Surrogate-model predictions

| formula | method | remark | result |
|---|---|---|---|
| TmIn<sub>3</sub> (110) [Pm-3m] deposited on GaP (110) [F-43m] | ML-estimated r2SCAN+rVV10 | this method failed a lab check: work of separation | separation work 1.38 J/m² |
| I4/mmm Mn2Au(103) on Im-3m Mo(110) | ML-estimated r2SCAN+rVV10 | - | separation work 4.07 J/m² |
| SmRh (111) [Pm-3m] deposited on Sn (110) [I4<sub>1</sub>/amd] | ML-estimated r2SCAN+rVV10 | - | separation work 2.78 J/m² |
| PtSn (10-10) [P6<sub>3</sub>/mmc] deposited on TiIr<sub>3</sub> (100) [Pm-3m] | ML-estimated r2SCAN+rVV10 | - | separation work 3.09 J/m² |
| Pt<sub>3</sub>Te<sub>4</sub> (0001) [R-3m] deposited on CoAl (110) [Pm-3m] | ML-estimated r2SCAN+rVV10 | - | separation work 1.47 J/m² |
| P63/mmc AlTi4N3(0001) on R-3m Ba3V2O8(0001) | ML-estimated r2SCAN+rVV10 | this method failed a lab check: work of separation | separation work 0.63 J/m² |
| P63/mmc Ti2InN(0001) on R-3m Pt3Te4(0001) | ML-estimated r2SCAN+rVV10 | - | separation work 2.68 J/m² |
| MoB (001) [I4<sub>1</sub>/amd] deposited on BaTiO<sub>3</sub> (11-20) [R3m] | ML-estimated r2SCAN+rVV10 | this method failed a lab check: work of separation | separation work 1.33 J/m² |
| TiSi (210)/Mg (0001) interface | ML-estimated r2SCAN+rVV10 | this method has passed no lab check, and failed one on pairs that react | ideal work of separation (W<sub>sep</sub>) 1.65 J/m² |
| Hf<sub>3</sub>AlN (001) [Cmcm] deposited on CuS<sub>2</sub> (100) [Pa-3] | ML-estimated r2SCAN+rVV10 | - | separation work 3.94 J/m² |
| F-43m CuI(100) on P-3m1 MgCl2(0001) | ML-estimated r2SCAN+rVV10 | - | separation work 0.16 J/m² |
| InP (110) [F-43m] deposited on CdGeAs<sub>2</sub> (101) [I-42d] | ML-estimated r2SCAN+rVV10 | - | separation work 0.76 J/m² |